ML estimates:

With ML-hybrid DFT (HSE06), we obtain for TlFe4Ag3Mo8O32 (P21) a predicted VBM–CBM gap of 3.0 eV. With ML-DFT (r2SCAN), we obtain for the (100) InPS₄ surface (No. 82) an ionization energy of 6.5 eV. Calculations on a-ZrO₂ with a crystalline Hf₃CdN₄ overlayer with ML-DFT (r2SCAN) (remark: a learned potential made the glass; this method failed a lab check) yield an effective work function (EWF) of 3.7 eV. With ML-r2SCAN+rVV10 with HSE06 band edges, we obtain for ThSe₂ (100) on a GdScO₃ (100) substrate (remark: 4f levels left out) a VBO (ThSe₂ relative to GdScO₃) of 2.3 eV. With ML-DFT (PBEsol), we obtain for the (010) TiVN₄ surface (No. 65) an E_vac − E_F of 4.6 eV. With ML-DFT (PBEsol), we obtain for Zn2CuAgP2 (Cm) a predicted VBM–CBM gap of 0.0 eV. Calculations on the (001) surface of Pd3Se4 (C2/m) with ML-r2SCAN+rVV10 yield a γ_surf of 0.6 J/m^2. Calculations on Zn₂In₃Ni₂₁ (No. 1) with ML-DFT (PBEsol) yield a bulk resistivity at room temperature of 10 uOhm cm. Calculations on Li vacancy in Li3Cd2SbO6 (C2/m) with ML-r2SCAN with HSE06 band edges (remark: further charges may be stable) yield an acceptor level (0/−1) above E_v of 0.9 eV. With ML-DFT (r2SCAN), we obtain for a-Ba–Mg–O (33.5 at.% Ba, 16.5 at.% Mg and 50 at.% O) (remark: a learned potential made the glass) a zero-frequency dielectric constant of 17. With ML-r2SCAN+rVV10, we obtain for C₉H₁₄BiCl₃ (No. 2) a hole mass of 4 m_0. With ML-r2SCAN+D4, we obtain for Li₂SF₆ (No. 148) a B_0 of 29 GPa. Calculations on amorphous SiO₂/HfO₂ with a mixed-oxide dipole layer (50% Be, 50% Sr) with ML-DFT (r2SCAN) (remark: a learned potential made the glass; this method failed a lab check; the HfO2 is largely crystalline) yield a V_t shift of -0.66 V. With ML-BEEF-vdW, on RPBE's structures, we obtain for the (10-11) Au₃S₈ surface (No. 148) a H adsorption energy (BEEF-vdW) of -0.2 eV. Calculations on CuCoAs₂O₇ (No. 1) with ML-hybrid DFT (HSE06) yield a predicted VBM–CBM gap of 2.9 eV. With ML-DFT (r2SCAN), we obtain for SrY₂Ge₄O₁₂ (No. 125) a static dielectric constant of 10. Calculations on a-TaSbSe (atomic ratio Ta:Sb:Se = 68:13:19) with ML-r2SCAN+rVV10 (remark: a learned potential made the glass) yield a mass per unit volume of 12.9 g/cm³. With ML-r2SCAN+rVV10 with HSE06 band edges, we obtain for Au (100)/ML arsenene (remark: this method failed a lab check) a Schottky barrier to the conduction band of 0.7 eV. With ML-r2SCAN+rVV10 with HSE06 band edges, we obtain for AlN (11−20) covered by Rh (001) a Schottky barrier to the conduction band of 3.3 eV. With ML-DFT (r2SCAN), we obtain for a Pd₂Si/InP (001) Schottky junction an interfacial energy of 0.9 J/m^2. With ML-r2SCAN+rVV10, we obtain for amorphous B46Al33Ge21 oxide (remark: a learned potential made the glass) a ΔE_f of -2.5 eV/atom. Calculations on Zr2B (I4/mcm) with ML-DFT (r2SCAN) yield a formation energy of -0.4 eV/atom. Calculations on the (041) LaRh₂Ge surface (No. 63) with ML-DFT (r2SCAN) yield a γ_surf of 1.4 J/m^2. With ML-DFT (r2SCAN), we obtain for Ba₆Th₃ZnH₂₆ (No. 146) (remark: without LO-TO splitting) an ω_max(Γ) of 1413 cm-1. Calculations on a Ni₃Sn₄ (100)/AlGa₃N₄ (010) [wurtzite (11-20)] Schottky contact with ML-r2SCAN+rVV10 with HSE06 band edges (remark: this method failed a lab check) yield a Schottky barrier to the conduction band of 1.6 eV. Calculations on Pd(001) on ZnO(10−10) (wurtzite structure) with ML-r2SCAN+rVV10 (remark: this method failed a lab check) yield a work of separation (WoS) of 1.8 J/m^2. With ML-DFT (r2SCAN), we obtain for the (001) VW₄Mo₄ surface (No. 69) an E_vac − E_F of 4.7 eV. Calculations on the (110) surface of Co2AlAu (Fm-3m) with ML-BEEF-vdW, on RPBE's structures yield an O adsorption energy (BEEF-vdW) of -0.6 eV. With ML-DFT (r2SCAN), we obtain for amorphous SiO2/HfO2 with an oxide layer of 75% Yb and 25% Ga (remark: a learned potential made the glass; this method failed a lab check; the HfO2 is largely crystalline) a V_t shift of -0.18 V. Calculations on Ba2LaCu2NbO8 (I4/mcm) with ML-DFT (r2SCAN) (remark: without LO-TO splitting) yield an ω_max(Γ) of 745 cm-1. Calculations on a-Nb–Ge–La–O (20.7 at.% Nb, 6.4 at.% Ge, 3.3 at.% La and 69.6 at.% O) with ML-DFT (r2SCAN) (remark: a learned potential made the glass) yield a zero-frequency dielectric constant of 18. Calculations on BiTe (No. 194) with ML-r2SCAN+rVV10 yield a modulus of rigidity (G) of 13 GPa.